Estimated by a model fitted to DFT

Compound, Theory, Remark, Ideal work of separation [J m⁻²]
Zr₂Se(010) [Pnnm] grown on SbI₃(0001) [R3̄], ML-r2SCAN+rVV10, this method failed a lab check: work of separation, 1.64
LaCd(100) [Pm3̄m] grown on BiFeO₃(112̄0) [R3c], ML-r2SCAN+rVV10, this method failed a lab check: work of separation, 4.19
Fm-3m Li2S(111) on R-3m TlErS2(0001), ML-r2SCAN+rVV10, -, 0.24
Ti₃Se₄(112̄0) [P6₃/m] grown on PdSi(101) [Pnma], ML-r2SCAN+rVV10, -, 0.94
P-3m1 Ta2C(0001) on P-3m1 CaZn2As2(0001), ML-r2SCAN+rVV10, this method failed a lab check: work of separation, 2.6
Au(110) [Fm3̄m] grown on Nb₃Au(100) [Pm3̄n], ML-r2SCAN+rVV10, -, 3.84
LiTl(100) [Pm3̄m] grown on CuAl₂(110) [I4/mcm], ML-r2SCAN+rVV10, -, 1.52
CsO(010) [Immm] grown on PbTiO₃(100) [P4mm], ML-r2SCAN+rVV10, -, 1.42